# Predictions of a model fitted to DFT for known or invented materials

[ML-DFT-r2SCAN] trigonal IrZn₃Nd₂C₂O₁₂ (P3₁): CBM effective mass = 11.2 m₀
[ML-r²SCAN+rVV10] Be15Zn15W2Se16S16 (R-3): CBM effective mass = 2.33 m₀